# Estimates from a network trained on simulations for real and hypothetical materials

[ML-r2SCAN+rVV10 with HSE06 band edges] NaTaO3 (120) (orthorhombic perovskite structure) with a Rh (111) overlayer: φBn = 0.72 eV
[ML-r2SCAN+rVV10 with HSE06 band edges] MgWO4 (010) (wolframite structure) with an Al (111) overlayer: φBn = 0.39 eV